Estimates for ideal, clean interfaces

At the ML-predicted r²SCAN+rVV10 level, a film of aluminum antimonide (110) on Sr2GeSe4 (010) shows a W_sep of 0.81 J m-2.
At the ML-predicted r²SCAN+rVV10 level, CuAu (101) on zirconium carbide (110) (remark: this method has passed no lab check, and failed one on pairs that react) shows a W_sep of 3.49 J m-2.
At the ML-predicted r²SCAN+rVV10 level, a film of yttrium disilicate (110) on silver oxide (110) shows a W_sep of 1.31 J m-2.
According to ML-predicted r²SCAN+rVV10, a film of aluminum nitride (11-20) on rubidium sulfide (110) has a W_sep of 0.71 J m-2.
At the ML-predicted r²SCAN+rVV10 level, Fm-3m NbN(100) on I-42d AgGaSe2(101) (remark: this method failed a lab check: work of separation) shows a W_sep of 1.18 J m-2.
According to ML-predicted r²SCAN+rVV10, zirconium (0001) on zinc gallate (001) (remark: this method failed a lab check: a work of adhesion's change between two substrates) has a W_sep of 2.89 J m-2.
According to ML-predicted r²SCAN+rVV10, Fm-3m Au(111) on I-4 Ni3P(101) has a W_sep of 2.42 J m-2.
At the ML-predicted r²SCAN+rVV10 level, a film of titanium carbide (100) on potassium hydride (100) (remark: this method failed a lab check: work of separation) shows a W_sep of 0.42 J m-2.
At the ML-predicted r²SCAN+rVV10 level, a film of FeCo (110) on iridium (100) shows a W_sep of 5.41 J m-2.
According to ML-predicted r²SCAN+rVV10, a film of Ir2Si (001) on PdP2O6 (210) (remark: this method failed a lab check: work of separation) has a W_sep of 1.19 J m-2.
At the ML-predicted r²SCAN+rVV10 level, copper (001) on rhenium diboride (10−10) (remark: this method has passed no lab check, and failed one on pairs that react) shows a W_sep of 3.96 J m-2.
According to ML-predicted r²SCAN+rVV10, a film of gold (110) on magnesium tungstate (010) (remark: this method failed a lab check: work of separation) has a W_sep of 0.55 J m-2.
At the ML-predicted r²SCAN+rVV10 level, a film of MnPd (110) on HfIr3 (111) shows a W_sep of 4.13 J m-2.
According to ML-predicted r²SCAN+rVV10, a film of LuIr2 (110) on chromium aluminum carbide (0001) has a W_sep of 4.71 J m-2.
According to ML-predicted r²SCAN+rVV10, bismuth (0001) on TiO2-terminated barium titanate (001) (remark: this method failed a lab check: a work of adhesion's change between two substrates) has a W_sep of 0.48 J m-2.
According to ML-predicted r²SCAN+rVV10, a film of Ni3Sn4 (001) on Ta2Ni (101) has a W_sep of 3.56 J m-2.
At the ML-predicted r²SCAN+rVV10 level, a film of hafnium (10-10) on titanium carbide (100) shows a W_sep of 3.71 J m-2.
According to ML-predicted r²SCAN+rVV10, a film of KDyS2 (10-14) on scandium(III) telluride (001) has a W_sep of 0.53 J m-2.
At the ML-predicted r²SCAN+rVV10 level, a film of iridium monosilicide (101) on barium sulfide (100) (remark: this method failed a lab check: work of separation) shows a W_sep of 0.75 J m-2.
At the ML-predicted r²SCAN+rVV10 level, Pm-3m ScPt3(100) on Pnma YCuS2(100) (remark: this method failed a lab check: work of separation) shows a W_sep of 1.7 J m-2.
At the ML-predicted r²SCAN+rVV10 level, P6/mmm AlB2(0001) on I41/amd Mo2N(001) shows a W_sep of 3.36 J m-2.
At the ML-predicted r²SCAN+rVV10 level, a film of Ba3P4 (010) on LiC (101) shows a W_sep of 0.58 J m-2.
At the ML-predicted r²SCAN+rVV10 level, P63/mmc Cr2AlC(10-10) on I-42d CuGaSe2(101) (remark: this method failed a lab check: work of separation) shows a W_sep of 1.35 J m-2.
According to ML-predicted r²SCAN+rVV10, a film of Nb2B3 (010) on Rb2CaH4 (001) (remark: this method failed a lab check: work of separation) has a W_sep of 0.55 J m-2.